Estimated by a model fitted to DFT

Task: estimate the ML-estimated HSE result for a Co–S defect pair (Coᵢ–S_C) in diamond (carbon).
Answer: pairing energy for Fermi energy at the conduction band edge (isolated defects minus complex) 2.64 eV

Task: estimate the estimated HSE result for vanadium at an interstitial site next to Sb at a substitutional site in diamond cubic elemental silicon (Fd3̄m).
Answer: pairing energy for Fermi energy at mid-gap (isolated defects minus complex) -0.2 eV